Machine-learning estimates, not calculations

Sm2O2S(01-11)/CdP2(100) junction
functional: surrogate r2SCAN+rVV10
ideal work of separation (W_sep): 0.51 J/m^2

CaCN2(11-20)/cubic CsPbBr3(110) junction
functional: surrogate r2SCAN+rVV10
ideal work of separation (W_sep): 0.37 J/m^2

ZrN(100)/Zr2Si(101) junction
functional: surrogate r2SCAN+rVV10
ideal work of separation (W_sep): 2.68 J/m^2

Fm-3m VH2(111) on Fd-3m MgCu2(100)
functional: surrogate r2SCAN+rVV10
ideal work of separation (W_sep): 2.05 J/m^2

P6/mmm La10Si8O3(10-10) on Fm-3m Th(100)
functional: surrogate r2SCAN+rVV10
ideal work of separation (W_sep): 1.94 J/m^2

A15 W(100)/Bi2Se3(0001) junction
functional: surrogate r2SCAN+rVV10
remark: this method failed a lab check: work of separation
ideal work of separation (W_sep): 2.27 J/m^2

LaPt2(100)/LaMg(110) junction
functional: surrogate r2SCAN+rVV10
ideal work of separation (W_sep): 2.42 J/m^2

Nb2Se3(10-1)/VTc(110) junction
functional: surrogate r2SCAN+rVV10
ideal work of separation (W_sep): 2.17 J/m^2

Ca(111)–Ti-terminated PbTiO3(100) interface
functional: surrogate r2SCAN+rVV10
remark: this method failed a lab check: a work of adhesion's change between two substrates
separation work: 2.34 J/m^2

Pt3Ge(101)/Cr(100) junction
functional: surrogate r2SCAN+rVV10
ideal work of separation (W_sep): 3.91 J/m^2

HfH2(112)/TmIn3(100) junction
functional: surrogate r2SCAN+rVV10
ideal work of separation (W_sep): 2.13 J/m^2

R3m GeTe(11-20) on P4/nmm BaZrN2(001)
functional: surrogate r2SCAN+rVV10
ideal work of separation (W_sep): 0.62 J/m^2

Ta4N5(100)/hexagonal Co(10-10) junction
functional: surrogate r2SCAN+rVV10
ideal work of separation (W_sep): 2.78 J/m^2

Pnma IrGe(001) on Fm-3m Pd(111)
functional: surrogate r2SCAN+rVV10
ideal work of separation (W_sep): 3.41 J/m^2

I4/mmm TiAl3(112) on Cm ScAl3N4(010) [wurtzite (11-20)]
functional: surrogate r2SCAN+rVV10
remark: this method failed a lab check: work of separation
ideal work of separation (W_sep): 2.12 J/m^2

Ni2In3(01-11)/HgF2(110) junction
functional: surrogate r2SCAN+rVV10
remark: this method failed a lab check: work of separation
ideal work of separation (W_sep): 2.01 J/m^2

YNi2(111)/ScNiBi(110) junction
functional: surrogate r2SCAN+rVV10
remark: this method failed a lab check: work of separation
ideal work of separation (W_sep): 2.57 J/m^2

P63/mmc Ru(10-10) on Pnma SrZrO3(101)
functional: surrogate r2SCAN+rVV10
remark: this method failed a lab check: work of separation
ideal work of separation (W_sep): 2.06 J/m^2

FeCo(110)/NbRuSb(100) junction
functional: surrogate r2SCAN+rVV10
remark: this method failed a lab check: work of separation
ideal work of separation (W_sep): 3.07 J/m^2

NbTe4(100)/BaS3(100) junction
functional: surrogate r2SCAN+rVV10
remark: this method failed a lab check: work of separation
ideal work of separation (W_sep): 0.35 J/m^2

Fm-3m NbN(100) on R-3m NaYS2(10-14)
functional: surrogate r2SCAN+rVV10
remark: this method failed a lab check: work of separation
ideal work of separation (W_sep): 0.83 J/m^2

ZrW2(110)/LiAlGe(110) junction
functional: surrogate r2SCAN+rVV10
remark: this method failed a lab check: work of separation
ideal work of separation (W_sep): 2.92 J/m^2

P63/mmc Os(10-10) on I41md NbAs(001)
functional: surrogate r2SCAN+rVV10
ideal work of separation (W_sep): 5.41 J/m^2

In(101) on Al2O3(11−20) (corundum structure)
functional: surrogate r2SCAN+rVV10
remark: this method failed a lab check: a work of adhesion's change between two substrates
separation work: 0.6 J/m^2